Calculated results with some random noise added

Within approximate r2SCAN, the +1 state of interstitial B atoms in β-Si3N4 is found to have a rate-limiting migration barrier (along [0 0 1]) of 1.01 eV.

Be_Al with a neighbouring V_Al carrying total charge -4 in Al2O3 (R-3c) (corundum) was studied in approximate HSE06 (remark: The guest and the vacancy have formal charges of one sign, so they may repel, and be kept together only by the definition), where its energy barrier for diffusion (excluding formation) (within the (0 0 1) plane) equals 1.71 eV.

Within approximate HSE06, the +1 state of diffusing As interstitials in bulk 2H-WSe2 (unpaired electrons: 2) (remark: r2SCAN's barrier changed by -0.17 eV from the smaller supercell to the larger, so it may not be converged in the cell's size) is found to have a migration barrier (within the (0 0 1) plane) of 0.43 eV.

Within approximate HSE06, Cr interstitial [+3] in wurtzite BeO (unpaired electrons: 3) is found to have a migration barrier (within the (0 0 1) plane) of 2.2 eV.